Machine-learning estimates, not calculations

Hf0.5Zr0.5O2 in hafnia's polar orthorhombic form, with Hf and Zr in alternate (001) planes, Ca_Zr substitutional defect with interstitial Fe as its nearest neighbour
functional: ML-HSE06
remark: shallow levels aren't counted
transition level for -2/-4 relative to the VBM: 5.5 eV